Estimates for ideal, clean interfaces

Formula, Theory, Remark, Result
Pt₃Si (10-1) (C2/m)/potassium hydride (110) (Fm-3m) interface, ML-predicted r²SCAN+rVV10, this method failed a lab check: work of separation, separation work 1.66 J m-2
beryllium (0001)–TiO2-ended cubic perovskite-structured barium titanate (001) interface, ML-predicted r²SCAN+rVV10, this method failed a lab check: a work of adhesion's change between two substrates, ideal work of separation (W_sep) 1.31 J m-2
neodymium oxychloride (001) (P4/nmm)/Na₂PtO₂ (001) (Immm) interface, ML-predicted r²SCAN+rVV10, -, separation work 0.36 J m-2
niobium (110) (Im-3m)/magnesium germanium arsenide (001) (I-42d) interface, ML-predicted r²SCAN+rVV10, this method failed a lab check: work of separation, separation work 2.8 J m-2
MgCu₂ (100) (Fd-3m)/ScNi₂ (100) (Fd-3m) interface, ML-predicted r²SCAN+rVV10, -, separation work 4.09 J m-2
Sr₃Ti₂O₇ (001) (I4/mmm)/InSbS₃ (001) (Pnma) interface, ML-predicted r²SCAN+rVV10, -, separation work 0.43 J m-2
FeNi₃ (100) (Pm-3m)/PrMg₂ (110) (Fd-3m) interface, ML-predicted r²SCAN+rVV10, -, separation work 3.36 J m-2
tetrapalladium sulfide (110) (P-42₁c)/molybdenum dioxide (10-1) (P2₁/c) interface, ML-predicted r²SCAN+rVV10, -, separation work 1.53 J m-2